Surrogate-model predictions

crystal; space group; system; method; remark; result
HfO2; Pca21; Mg on Hf's site next to interstitial F; ML-estimated DFT-HSE06; -; pair binding energy for neutral defects (positive = bound) 0.56 eV
3C-silicon carbide; -; substitutional beryllium impurity at the silicon site next to a substitutional nitrogen impurity at the carbon site; ML-DFT-HSE06; -; pair binding energy for (Be_Si-N_C)[0] formed from Be_Si[1-] + N_C[1+] (positive = bound) 1.17 eV
α-alumina; -; substitutional phosphorus impurity at the oxygen site next to a vacant oxygen site; ML-predicted DFT-HSE06; shallow levels aren't counted; transition level ε(4+/3+) measured down from the CBM 6.9 eV
InGaZnO4 (IGZO); P2/m, monoclinic; Ca_i migration, ordered crystalline, q=+2; ML-estimated DFT-HSE06; -; migration barrier 1.13 eV
Si (silicon); Fd-3m, cubic; Ta_i migration, diamond-cubic, q=+2; surrogate DFT-r2SCAN; -; migration barrier 2.36 eV
monoclinic zirconia; P21/c, monoclinic; substitutional iodine impurity at the oxygen site next to an interstitial copper atom; estimated DFT-HSE06; -; pair binding energy for (I_O-Cu_i)[6+] formed from I_O[3+] + Cu_i[3+] (positive = bound) -0.9 eV
wurtzite gallium nitride; P63mc, hexagonal; substitutional arsenic impurity at the nitrogen site next to a substitutional bromine impurity at the nitrogen site; ML-DFT-HSE06; -; pair binding energy for (As_N-Br_N)[2+] formed from As_N[0] + Br_N[2+] (positive = bound) 0.06 eV
wurtzite aluminum nitride; P63mc, hexagonal; substitutional carbon impurity at the nitrogen site next to a substitutional selenium impurity at the nitrogen site; surrogate DFT-HSE06; -; pair binding energy for neutral defects (positive = bound) 4.29 eV
wurtzite zinc oxide; P63mc, hexagonal; interstitial manganese atom next to an interstitial vanadium atom; ML-predicted DFT-HSE06; -; pair binding energy for Fermi level at the conduction band minimum (positive = bound) 0.72 eV
low quartz (silica); -; interstitial copper atom next to an interstitial nitrogen atom; ML-estimated DFT-HSE06; -; pair binding energy for (Cu_i-N_i)[2+] formed from Cu_i[1+] + N_i[1+] (positive = bound) -0.49 eV